Estimated by a model fitted to DFT

* bixbyite In2O3, W_In substitution beside a Hf atom occupying an In site: surrogate HSE06 stabilization energy of the pair in Hf_In(+1) + W_In(+3) + e⁻ → Hf_In–W_In(+3) -0.53 eV
* c-BN, Br substituting for N paired with F on the N site: surrogate HSE06 neutral binding energy 2.42 eV
* Hf0.5Zr0.5O2 in hafnia's polar orthorhombic form, with Hf and Zr in alternate (001) planes, As_Hf-Mg_Hf pair: ML-estimated HSE06 (remark: shallow levels aren't counted) thermodynamic charge transition level (+1/-1) from the valence band 1.13 eV
* anatase TiO2, Mn atom at an interstitial site carrying total charge 0: estimated r2SCAN hopping barrier for long-range diffusion 0.73 eV